## B-Al-P-Si-O glass (cation ratio B:Al:P:Si = 43:29:21:7)
ML-r²SCAN+rVV10 results
remark: a learned potential made the glass
density: 2.23 g/cm³

## Nb30.5Ba8.6O12.8N48.1 glass
ML-r²SCAN+rVV10 results
remark: a learned potential made the glass
density: 5.25 g/cm³

## Si-P-Ge-Ta-O glass (cation ratio Si:P:Ge:Ta = 50:25:13:12)
ML-r²SCAN+rVV10 results
remark: a learned potential made the glass
density: 3.10 g/cm³

## nickel-aluminum-niobium glass (67 at.% Ni, 24 at.% Al and 9 at.% Nb)
ML-r²SCAN results
remark: a learned potential made the glass
density: 7.54 g/cm³

## amorphous Pb83Sc17 oxide
ML-r²SCAN+rVV10 results
remark: a learned potential made the glass
density: 7.54 g/cm³

## zirconium-niobium-titanium-magnesium glass (53 at.% Zr, 25 at.% Nb, 15 at.% Ti and 7 at.% Mg)
ML-r²SCAN results
remark: a learned potential made the glass
density: 6.40 g/cm³

## silver-tin-tellurium glass (41 at.% Ag, 15 at.% Sn and 44 at.% Te)
ML-r²SCAN+rVV10 results
remark: a learned potential made the glass
density: 7.04 g/cm³

## La/P-doped SiO2 glass (15 cation % La and 9 cation % P)
ML-r²SCAN+rVV10 results
remark: a learned potential made the glass
density: 2.93 g/cm³

## indium-germanium-selenium glass (36 at.% In, 9 at.% Ge and 55 at.% Se)
ML-r²SCAN+rVV10 results
remark: a learned potential made the glass
density: 5.52 g/cm³

## Te-doped La2O3 glass (8 cation % Te)
ML-r²SCAN+rVV10 results
remark: a learned potential made the glass
density: 6.15 g/cm³

## Si29.1Sr6.6B5.3O31.3N27.7 glass
ML-r²SCAN+rVV10 results
remark: a learned potential made the glass
density: 2.94 g/cm³

## Ca/Nb-doped TeO2 glass (9 cation % Ca and 8 cation % Nb)
ML-r²SCAN+rVV10 results
remark: a learned potential made the glass
density: 5.34 g/cm³

## amorphous Ta88B7Si5
ML-r²SCAN results
remark: a learned potential made the glass
density: 15.37 g/cm³

## Te-Ge-Zn-Nb-O glass (cation ratio Te:Ge:Zn:Nb = 66:19:10:5)
ML-r²SCAN+rVV10 results
remark: a learned potential made the glass
density: 5.28 g/cm³

## Si-Al-K-O glass (cation ratio Si:Al:K = 65:23:12)
ML-r²SCAN+rVV10 results
remark: a learned potential made the glass
density: 2.28 g/cm³

## amorphous Zn61La39 oxynitride with 50% N
ML-r²SCAN+rVV10 results
remark: a learned potential made the glass
density: 5.93 g/cm³

## boron trioxide glass
ML-r²SCAN+rVV10 results
remark: a learned potential made the glass
density: 2.05 g/cm³

## Si31.6Ba3.3Al1.8O51.2N12 glass
ML-r²SCAN+rVV10 results
remark: a learned potential made the glass
density: 2.79 g/cm³

## amorphous Ag98Ta2 oxide
ML-r²SCAN+rVV10 results
remark: a learned potential made the glass
density: 7.79 g/cm³

## Si-doped MgO glass (6 cation % Si)
ML-r²SCAN+rVV10 results
remark: a learned potential made the glass
density: 2.92 g/cm³

## Al-Sr-Hf-O glass (cation ratio Al:Sr:Hf = 55:32:13)
ML-r²SCAN+rVV10 results
remark: a learned potential made the glass
density: 4.43 g/cm³

## amorphous As34Sb32Te34
ML-r²SCAN+rVV10 results
remark: a learned potential made the glass
density: 5.70 g/cm³

## Ge-doped In2O3 glass (18 cation % Ge)
ML-r²SCAN+rVV10 results
remark: a learned potential made the glass
density: 6.48 g/cm³

## amorphous Cu85Si15 oxide
ML-r²SCAN+rVV10 results
remark: a learned potential made the glass
density: 5.02 g/cm³